Estimates, from a fitted model

Columns: ML-estimated bandgap [eV]; ML-estimated Debye temperature θ_D [K]; ML-estimated bulk modulus K [GPa]; ML-estimated heat of formation [eV/atom]; ML-estimated melting point [K]
Ag1 In1 O1 S1 | 1.80 225 69 -0.89 1250
CuAl₀.₈Ga₀.₂Te₂ | 1.79 229 53 -0.44 1200
RbGaSi3Se8 | 2.74 193 23.3 -0.78 1003
Cd₀.₂₅Ca₀.₇₅O | 4.29 530 121 -2.81 2375
MoS₁.₃Se₀.₇ | 1.80 290 53 -0.92 1503
Cu1.97Zn0.98Sn0.09Si0.93S3.5Se0.5 | 2.55 336 87 -0.67 1322
Cr₀.₀₂Sb₁.₉₈Te₃ | 0.27 160 35.4 -0.12 870
GePb₀.₉₆Eu₀.₀₄S₃ | 2.30 202 28.9 -0.52 1020
Ag2 Al1 In1 Te4 | 1.53 171 39.4 -0.37 1060
Eu2 Ge2 Mn1 O1 Se6 | 2.00 200 42.4 -1.30 1179
Sr1.97Ba0.03CN2Br2 (space group C2/m) | 4.64 206 38.3 -1.57 1161
N7 Pr2 V2 | 1.27 447 137 -1.11 1713
Ag2 Ge1 S4 Zn1 | 2.54 254 62 -0.49 1175
BaGd₂Te₃.₉Se₀.₁ | 1.38 177 39.5 -1.75 1646
H6 N3 S1 Ta1 (space group Pbca, no. 61) | 3.39 267 18.4 -0.41 656
Pr4Se3As2 (space group C2/c) | 1.00 248 64 -1.96 1959